compound  space group  theory  result
monolayer ZrS3 in contact with Zn(10-10)  -  ML-r²SCAN+rVV10  unrelaxed work of separation 0.38 J/m²
CaRh4Si3  P4/mmm  ML-DFT-r2SCAN  predicted band gap 0.00 eV